Estimates for ideal, clean interfaces

We ran ML-estimated r2SCAN+rVV10 on tetragonal CuAu(110) on top of trigonal Zr₅Te₆(10-10) and found that its ideal work of separation is 1.65 J m⁻².
When hexagonal La(0001) on top of hexagonal Zr₃Al₃C₅(0001) is calculated with ML-estimated r2SCAN+rVV10, the ideal work of separation is 2.18 J m⁻².